Predictions of a model fitted to DFT for materials that may not exist.

When Cu vacancy migration in CuVO3 (Pna2_1) (ion charge: 1, path: the easiest) is calculated with ML-r2SCAN on a learned potential's paths, the migration barrier is 0.6 eV.
We ran ML-r2SCAN on a learned potential's paths on Sn vacancy migration in Rb5SnP3 (Pnma) (path: the easiest) and found that its migration barrier is 1.2 eV.
We ran ML-r2SCAN on a learned potential's paths on Cu_i diffusion in CeCu2O2 (Amm2) (ion charge: 1, path: the easiest) and found that its migration barrier is 0.3 eV.
We ran ML-r2SCAN+rVV10 on a learned potential's paths on O vacancy migration in Bi3O2Se3 (I4/mmm) (ion charge: -2, path: the easiest) and found that its migration barrier is 0.4 eV.
We ran ML-r2SCAN on a learned potential's paths on Ba_i diffusion in barium fluoride (BaF2) (P4_2/mnm) (ion charge: 2, path: the easiest) and found that its migration barrier is 0.7 eV.
When Ba vacancy migration in Ba2Ti3O8 (C2/m) (ion charge: 2, path: the easiest) is calculated with ML-r2SCAN+rVV10 on a learned potential's paths, the migration barrier is 1.0 eV.
We ran ML-r2SCAN on a learned potential's paths on O vacancy migration in CaRh2O4 (P4_122) (ion charge: -2, path: the easiest) and found that its migration barrier is 1.2 eV.
When Ag vacancy migration in Ag2CdGeSe2S2 (C2) (ion charge: 1, path: the easiest) is calculated with ML-r2SCAN on a learned potential's paths, the migration barrier is 0.5 eV.
We ran ML-HSE06 on a learned potential's paths on Sr vacancy migration in strontium sulfide (SrS) (P4/nmm) (ion charge: 2, path: the easiest) and found that its migration barrier is 1.2 eV.
When Ge migration by the interstitial mechanism in Ti7GeO16 (Pc) (charge: 2, path: the easiest) is calculated with ML-r2SCAN on a learned potential's paths, the migration barrier is 1.7 eV.
We ran ML-r2SCAN on a learned potential's paths on Al_i diffusion in aluminum sulfide (Al2S3) (R-3c) (ion charge: 3, path: the easiest) and found that its migration barrier is 1.6 eV.
When Sb_i diffusion in SbTe (P6_3/mmc) (path: the easiest) is calculated with ML-r2SCAN+rVV10 on a learned potential's paths, the migration barrier is 0.2 eV.
We ran ML-r2SCAN on a learned potential's paths on Mg_i diffusion in Mg3SiO (Imma) (ion charge: 2, path: the easiest) and found that its migration barrier is 0.1 eV.
We ran ML-r2SCAN+rVV10 on a learned potential's paths on Na migration by the interstitial mechanism in Na3Eu(PO4)2 (C2/m) (charge: 2, path: the easiest) and found that its migration barrier is 0.1 eV.
We ran ML-r2SCAN on a learned potential's paths on Te_i diffusion in BiPd4Te7 (R3) (path: the easiest) and found that its migration barrier is 0.3 eV.
When Ge migration by the vacancy mechanism in AlSn2Ge2 (I-4) (path: the easiest) is calculated with ML-r2SCAN on a learned potential's paths, the migration barrier is 0.6 eV.
When K vacancy migration in KNaLiAs (Pmn2_1) (ion charge: 3, path: the easiest) is calculated with ML-r2SCAN+rVV10 on a learned potential's paths, the migration barrier is 0.3 eV.
When Te migration by the interstitial mechanism in Ni5Te4 (I4/m) (path: the easiest) is calculated with ML-r2SCAN on a learned potential's paths, the migration barrier is 0.4 eV.
When As_i diffusion in CaScAs (I4/mmm) (ion charge: 2, path: the easiest) is calculated with ML-HSE06 on a learned potential's paths, the migration barrier is 0.9 eV.
When Sr vacancy migration in SrHfN2 (R-3m) (ion charge: 3, path: the easiest) is calculated with ML-r2SCAN on a learned potential's paths, the migration barrier is 1.3 eV.
We ran ML-r2SCAN on a learned potential's paths on Cu_i diffusion in CuZrTiSe4 (Imma) (path: the easiest) and found that its migration barrier is 0.2 eV.
We ran ML-r2SCAN on a learned potential's paths on P_i diffusion in BaTc(PO4)2 (C2/m) (ion charge: 2, path: the easiest) and found that its migration barrier is 1.4 eV.
We ran ML-HSE06 on a learned potential's paths on Ba vacancy migration in BaGeTe2 (R3m) (ion charge: 2, path: the easiest) and found that its migration barrier is 0.8 eV.
When Te migration by the vacancy mechanism in La5Te6 (C2/m) (path: the easiest) is calculated with ML-r2SCAN+rVV10 on a learned potential's paths, the migration barrier is 1.9 eV.
When Ga vacancy migration in Ga35AlN36 (P3m1) (ion charge: 2, path: the easiest) is calculated with ML-r2SCAN on a learned potential's paths, the migration barrier is 2.2 eV.
We ran ML-r2SCAN on a learned potential's paths on Y migration by the vacancy mechanism in YAsO4 (I41/amd) (charge: 3, path: the easiest) and found that its migration barrier is 2.4 eV.
When S vacancy migration in LiYAl6S11 (P2_1) (ion charge: -2, path: the easiest) is calculated with ML-HSE06 on a learned potential's paths, the migration barrier is 1.2 eV.
We ran ML-r2SCAN on a learned potential's paths on Sc vacancy migration in scandium zirconate (Sc4Zr3O12) (P-1) (ion charge: 3, path: the easiest) and found that its migration barrier is 2.4 eV.
When Ca vacancy migration in Ca4SSe3 (P-43m) (ion charge: 2, path: the easiest) is calculated with ML-HSE06 on a learned potential's paths, the migration barrier is 0.6 eV.
When Y migration by the interstitial mechanism in Y2O3 (I41/a) (charge: 3, path: the easiest) is calculated with ML-HSE06 on a learned potential's paths, the migration barrier is 1.9 eV.
When Mn vacancy migration in C9H8MnO8 (P-1) (ion charge: 2, path: the easiest) is calculated with ML-HSE06 on a learned potential's paths, the migration barrier is 1.3 eV.
When Pt vacancy migration in PtSi3 (R-3m) (path: the easiest) is calculated with ML-r2SCAN on a learned potential's paths, the migration barrier is 2.0 eV.